ML-r2SCAN meta-GGA gives MnY2Ag3 (P4/mmm) a bulk modulus under hydrostatic loading of 76 GPa.

ML-r2SCAN meta-GGA predicts that tetragonal ErScMgZn (P4mm) has a bulk modulus under hydrostatic loading of 56 GPa.

ML-r2SCAN+rVV10 gives C2H14N6O6P2Mg (Fdd2) a bulk modulus under hydrostatic loading of 30 GPa.

ML-r2SCAN meta-GGA gives cubic bismuth stannate (Fd-3m) a bulk modulus under hydrostatic loading of 175 GPa.

ML-r2SCAN meta-GGA predicts that Zr2Sc9NbAl8Sn2 (R3m) has a bulk modulus under hydrostatic loading of 90 GPa.

ML-r2SCAN meta-GGA gives tetragonal Ti9Au2In (P4/mmm) a bulk modulus under hydrostatic loading of 124 GPa.

ML-r2SCAN meta-GGA gives tetragonal SrLaFeGePd (I-4m2) a bulk modulus under hydrostatic loading of 57 GPa.

ML-r2SCAN meta-GGA gives orthorhombic SrHfWO6 (C2221) a bulk modulus under hydrostatic loading of 104 GPa.

ML-r2SCAN meta-GGA gives Ca5Y4Si2NiRh2 (P4/mmm) a bulk modulus under hydrostatic loading of 51 GPa.

ML-r2SCAN+rVV10 gives tetragonal Ca2ScAs2 (P4/mbm) a bulk modulus under hydrostatic loading of 60 GPa.

ML-r2SCAN meta-GGA predicts that Sr4GaAl3 (Pmm2) has a bulk modulus under hydrostatic loading of 29 GPa.

ML-r2SCAN meta-GGA predicts that tetragonal GdAuSi3 (I4mm) has a bulk modulus under hydrostatic loading of 106 GPa.